Neural-network predictions for possibly hypothetical materials.

We ran ML-r2SCAN meta-GGA on Ba2YLuB2O8 (Amm2) and found that its electron density-of-states effective mass is 0.7 m₀. We ran ML-r2SCAN+U on Y$_2$CoTiO$_6$ (R-3) and found that its electron density-of-states effective mass is 9 m₀. When SrCaV(PO$_4$)$_2$ (P-1) is calculated with ML-r2SCAN+U, the electron density-of-states effective mass is 0.5 m₀. When CaZnCoCuO$_4$ (Pna2$_1$) is calculated with ML-r2SCAN meta-GGA, the electron density-of-states effective mass is 0.9 m₀. We ran ML-r2SCAN meta-GGA on Rb$_4$MgBe$_3$As$_4$ (P6$_3$/mmc) and found that its electron density-of-states effective mass is 0.5 m₀. When MgSnTeO$_6$ (P4$_2$nm) is calculated with ML-r2SCAN meta-GGA, the electron density-of-states effective mass is 0.3 m₀. We ran ML-r2SCAN meta-GGA on Sr(BrO$_3$)$_2$ (Fdd2) and found that its electron density-of-states effective mass is 4 m₀. We ran ML-r2SCAN meta-GGA on NaLu(SeO4)2 (P21/m) and found that its electron density-of-states effective mass is 0.6 m₀. We ran ML-r2SCAN meta-GGA on Bi$_2$Ti$_3$S$_9$ (I23) and found that its electron density-of-states effective mass is 2.3 m₀. We ran ML-r2SCAN meta-GGA on CeThS$_4$ (P4/mmm) and found that its electron density-of-states effective mass is 15 m₀. When Na4PbS4 (P-421c) is calculated with ML-r2SCAN+rVV10, the electron density-of-states effective mass is 0.6 m₀. We ran ML-r2SCAN meta-GGA on K$_6$Zr$_3$Ni$_6$Ge$_2$S$_{14}$ (P1) and found that its electron density-of-states effective mass is 5 m₀.